According to ML-r2SCAN, V_Sc⁰ in tetragonal ScSi₄ (space group P4/mbm) (Sc-rich) has a net magnetic moment change Δμ of 0.00 μB.